Estimated by a model fitted to DFT

formula	theory	remark	work of separation [J m⁻²]
Ni3Sn4(001)/CaCd2As2(0001)	ML-estimated r2SCAN+rVV10	this method failed a lab check: work of separation	1
TaSi2(10-11)/Ga2Te5(100)	ML-estimated r2SCAN+rVV10	this method failed a lab check: work of separation	1.4
WC(10-11)/TaN(10-11) [P-6m2]	ML-estimated r2SCAN+rVV10	-	6.69
Ca(001)/TiSi(110) interface	ML-estimated r2SCAN+rVV10	this method has passed no lab check, and failed one on pairs that react	1.82
cubic C(110)/Mg2Ge(110)	ML-estimated r2SCAN+rVV10	-	2.45
P3m1 CuScS2(11-20) on P-3m1 CaO2H2(0001)	ML-estimated r2SCAN+rVV10	-	0.55
K(100)/Ba3SiO5(001)	ML-estimated r2SCAN+rVV10	this method failed a lab check: work of separation	0.82
Ir(001) on NbC(110) (rock salt structure)	ML-estimated r2SCAN+rVV10	this method has passed no lab check, and failed one on pairs that react	5.44
Mo(110)/TbAs(100)	ML-estimated r2SCAN+rVV10	-	2.56
ThRh3(110)/MnO2(110)	ML-estimated r2SCAN+rVV10	this method failed a lab check: work of separation	2.86
LaCd(100)/Ba2ZrS4(001)	ML-estimated r2SCAN+rVV10	this method failed a lab check: work of separation	1.13
PdGe(101)/AgI(110)	ML-estimated r2SCAN+rVV10	this method failed a lab check: work of separation	0.88